- tetragonal Mg5Te4S in I-4: ML-r²SCAN ΔHf -1.16 eV/atom
- triclinic magnesium gallium mercury oxide MgGa2HgO5 in P-1: ML-r²SCAN electron effective mass 0.30 m_0
- film of RuAl(110) on YVO4(110): ML-r²SCAN+rVV10 (remark: this method failed a lab check) work of separation 1.10 J/m²
- R-3m Sb(0001) on F-43m AgI(110): ML-r²SCAN+rVV10 with HSE06 band edges (remark: this method failed a lab check) electron barrier height 1.17 eV
- Be6GeSi4O12 in I-43m: ML-r²SCAN estimated energy band gap 5.21 eV
- monoclinic manganese aluminum iron oxide Mn6AlFeO12(101) slab in P21, from the bulk band edges: ML-r²SCAN+U valence band maximum below the vacuum level 5.32 eV
- Si(110) covered by Cu2ZnSnSe4(001), coincidence cell 4: ML-r²SCAN+rVV10 with HSE06 band edges valence band step from Si to Cu2ZnSnSe4 0.01 eV
- triclinic sodium magnesium molybdenum oxide Na5MgMo3O16 in P-1: ML-r²SCAN shear modulus 18.6 GPa
- Na4Li2Te3S3O6 in P-6m2: ML-r²SCAN+rVV10 bulk modulus K 36.6 GPa
- a-P-S-Se (39 at.% S and 9 at.% Se, balance P): ML-r²SCAN+rVV10 (remark: a learned potential made the glass) tensile modulus 15.0 GPa
- a-Al-Ta-Ge-O (cation ratio Al:Ta:Ge = 46:27:27): an ML model of a learned potential ρ_mass 4.49 g cm⁻³
- hexagonal intermetallic Hf3NiNb2Ga3 in P-62m: ML-r²SCAN plasma energy 3.00 eV
- a-Al-Ta-O (14 at.% Ta and 9 at.% O, balance Al, ρ = 2.374 g/cm³): ML-r²SCAN+rVV10 (remark: a learned potential made the glass) formation energy -0.26 eV/atom
- amorphous Sb89Al11 oxynitride with 17% N: ML-r²SCAN (remark: a learned potential made the glass) formation energy -1.57 eV/atom
- La12Bi3SbO28 in C2/m: ML-r²SCAN mh* 5.6 m_0
- monolayer antimonene supported on PtTe: ML-r²SCAN+rVV10 with HSE06 band edges (remark: this method failed a lab check) electron barrier height 1.11 eV